Estimates, from a fitted model

# ML-estimated bulk modulus B [GPa]; ML-estimated θ_D [K]
Ba$_{0.92}$Ni$_4$Sb$_{8.69}$Sn$_{3.31}$, 78 263
LaZr9Ir3, 106 215
Al3Sb7 [Im-3m], 49.5 237
Zn$_2$SO$_4$, 49.0 329
Ca$_6$CdSnSb$_6$, 41.5 237
MnPS, 78 478
Sr$_2$ReSO$_6$, 96 340
Sr$_2$Ga$_8$Se, 55 281
BeTeO$_3$·H$_2$O, 32.5 361
Be$_3$Ga$_2$Sn$_6$O$_{18}$, 196 546
Na$_{0.95}$S$_{0.05}$, 7.9 174
Be$_2$FeF$_6$, 62 479
K0.14Sr0.86Fe2As2, 63 265
Hf$_2$P, 150 309
Li$_3$InN$_{11}$, 23.9 338
SrPNO$_2$, 79 450
TiCs$_2$Br$_6$O$_{18}$, 20.6 223
EuPd2.4Pt0.6B0.32, 133 216
CuZn$_{0.08}$Ga$_{0.92}$, 108 351
BaO6 [Fddd], 25.7 222
Li$_2$Mg(CO$_3$)$_2$, 70 600
Si$_3$O$_8$, 31.0 462
ZnH$_2$ [No. 136], 30.2 342
V0.93Cr0.07, 170 403
NSi$_3$, 101 608
InH$_3$, 16.4 230
BaIr13 [Fm-3c], 281 324
Yb2Te2S, 52 175
CuF, 62 233
Rb$_{0.1}$K$_{3.9}$Fe$_3$Si$_3$ClO$_{12}$, 59 393
CdAu$_2$O$_4$, 135 277
Ba$_3$Zr$_2$Bi$_4$O$_{13}$, 80 299